Estimated by a model fitted to DFT

compound & functional & remark & work of separation W$_{sep}$ [J m⁻²] \\
\hline
cubic CsAu(110) covered by ilmenite-type CaSnO$_{3}$(01$\bar{1}$2) & surrogate r²SCAN+rVV10 & - & 0.5 \\
trigonal BaMg$_{2}$P$_{2}$(10$\bar{1}$1) covered by hexagonal LaZn$_{5}$(10$\bar{1}$0) & surrogate r²SCAN+rVV10 & this method failed a lab check: work of separation & 1.2 \\
Ibam V6Si5(010) on Pnma ScAlO3(100) & surrogate r²SCAN+rVV10 & this method failed a lab check: work of separation & 2.1 \\
Sc(0001)–MgWO$_{4}$($\bar{1}$11) interface & surrogate r²SCAN+rVV10 & this method failed a lab check: a work of adhesion's change between two substrates & 3.1 \\
hexagonal SrAgP(10$\bar{1}$2) covered by α2-Ti$_{3}$Al(10$\bar{1}$0) & surrogate r²SCAN+rVV10 & this method failed a lab check: work of separation & 2.6 \\
tetragonal Mo$_{2}$B(101) covered by tetragonal ZrSiSe(001) & surrogate r²SCAN+rVV10 & - & 1.9 \\
orthorhombic ZrSi(010) covered by tetragonal Ti$_{3}$Ge(110) & surrogate r²SCAN+rVV10 & - & 2.8 \\
Ca(111) on SiC(110) (zinc blende structure) & surrogate r²SCAN+rVV10 & this method failed its lab check & 2.4 \\
B20 PdGa(100) covered by cubic LuS(100) & surrogate r²SCAN+rVV10 & - & 1.8 \\
Fm-3m Cu(111) on Im-3m Na(111) & surrogate r²SCAN+rVV10 & - & 1.3 \\
trigonal La$_{2}$O$_{3}$(0001) covered by orthorhombic Hf$_{3}$AlN(010) & surrogate r²SCAN+rVV10 & this method failed a lab check: work of separation & 2 \\
tetragonal SnO(001) covered by orthorhombic ZrGeTe$_{4}$(010) & surrogate r²SCAN+rVV10 & - & 0.3 \\
tetragonal SrMoO$_{4}$(001) covered by stannite Ag$_{2}$ZnSnS$_{4}$(001) & surrogate r²SCAN+rVV10 & - & 0.6 \\
paraelectric BaAl$_{2}$O$_{4}$(0001) covered by cubic Fe(110) & surrogate r²SCAN+rVV10 & this method failed a lab check: work of separation & 1.3 \\
tetragonal SrMoO$_{4}$(001) covered by monoclinic LaTaO$_{4}$(100) & surrogate r²SCAN+rVV10 & - & 0.8 \\
δ-NbN(100) covered by orthorhombic Cu$_{2}$SnTe$_{3}$(010) & surrogate r²SCAN+rVV10 & - & 0.9 \\
tetragonal V$_{8}$N(110) covered by cubic TiRu(100) & surrogate r²SCAN+rVV10 & - & 6 \\
monoclinic As$_{2}$Te$_{3}$(001) covered by cubic PdCu$_{3}$(100) & surrogate r²SCAN+rVV10 & this method failed a lab check: work of separation & 1.7 \\
Pmmn Cu3Sn(100) on Fd-3m LaRh2(111) & surrogate r²SCAN+rVV10 & - & 2.6 \\
hexagonal MoTe$_{2}$(0001) covered by tetragonal TiH$_{2}$(112) & surrogate r²SCAN+rVV10 & this method failed a lab check: work of separation & 1 \\
cubic PbSe(111) covered by orthorhombic Y$_{4}$C$_{5}$(010) & surrogate r²SCAN+rVV10 & this method failed a lab check: work of separation & 1.3 \\
tetragonal CuAlSe$_{2}$(101) covered by TaN(11$\bar{2}$0) (P$\bar{6}$2m) & surrogate r²SCAN+rVV10 & this method failed a lab check: work of separation & 0.9 \\
rhombohedral KBrO$_{3}$(11$\bar{2}$0) covered by hexagonal InN(10$\bar{1}$0) & surrogate r²SCAN+rVV10 & - & 0.8 \\
Fm-3m YSb(100) on C2/m TiO(20-1) & surrogate r²SCAN+rVV10 & - & 1.2 \\
Fd-3m C(111) on P-3m1 CaMg2As2(0001) & surrogate r²SCAN+rVV10 & - & 1.6 \\
Fd-3m LaNi2(110) on R-3c Ga2O3(01-12) & surrogate r²SCAN+rVV10 & this method failed a lab check: work of separation & 2.5 \\
monoclinic Pd$_{7}$Se$_{2}$(001) covered by bcc K(110) & surrogate r²SCAN+rVV10 & - & 1.5 \\
cubic LaPb$_{3}$(100) covered by hexagonal Nb$_{3}$Te$_{4}$(10$\bar{1}$0) & surrogate r²SCAN+rVV10 & - & 1.2 \\
tetragonal Mo$_{3}$B$_{2}$(110) covered by trigonal Ni$_{2}$In$_{3}$(10$\bar{1}$0) & surrogate r²SCAN+rVV10 & - & 3.7 \\
orthorhombic ZnSiN$_{2}$(010) covered by hexagonal Hf$_{5}$Si$_{3}$(10$\bar{1}$0) & surrogate r²SCAN+rVV10 & this method failed a lab check: work of separation & 3.2 \\
scheelite CaWO$_{4}$(112) covered by hexagonal SrAgP(0001) & surrogate r²SCAN+rVV10 & - & 1 \\
bcc K(100) covered by cubic HoTe(100) & surrogate r²SCAN+rVV10 & - & 0.4 \\